Approximate values from a learned model for materials that may not exist (not simulated directly):

Formula; Space group; Theory; Result
AsCl4Rb; P2_1/c; ML-r²SCAN; non-SOC r2SCAN band gap 3.64 eV
NiZr2O5; C2/c; ML-r²SCAN; largest atom-resolved magnetic moment 1.62 Bohr magnetons